ML estimates (not simulated directly)

Li2SiS3 (Cc) / ML-r²SCAN / estimated dE_g/d ln V: 1.0 eV
Al5P3S3 (Pmm2, #25) / ML-HSE06 / α_e: 34 Å³ per formula unit
HfGa2/Ge(110) stack / ML-r2SCAN with HSE06 band edges (remark: this method failed a lab check) / p-type SBH: 0.2 eV
La4TiMn2CuO12 (Fm-3m, #225) / ML-r²SCAN / d ln μ/d ln V of the magnetic moment μ: 0.3
Rb2RaCoV2O8 (P-3, #147) / ML-r2SCAN+U shifted to the HSE06 gap / ideal PCE at 0.5 μm absorber thickness (direct transitions only): 0 %
Mg10Sn3O14F4 (Pnnm) / ML-r²SCAN / κ_min: 1.9 W/(m·K)
Ce2Th2Sc3Ta3Ag5 (Cmce) / ML-r²SCAN / product of electrical resistivity ρ and carrier mean free path λ: 23 ×10⁻¹⁶ Ω m²
LaSi9In2 (R-3m) / ML-r²SCAN / RMS Fermi velocity: 5.5 ×10⁵ m/s
Ra8S5(PS4)2 (C2/m, #12) / ML-r2SCAN+rVV10 / SOC-corrected formation energy: -1.8 eV per atom
cubic PbSe(110)/orthorhombic TlI(001) heterointerface / ML-r2SCAN+rVV10 with HSE06 band edges / conduction band lineup (film measured from the substrate): -0.9 eV
NaLaS2 (R-3m, #166) / ML-r2SCAN+rVV10 shifted to the HSE06 gap / ordinary refractive index at 589 nm: 2.4
CsBH2Br2 (Pnma, #62) / ML-r2SCAN shifted to the HSE06 gap / RI at 589 nm (along c): 1.7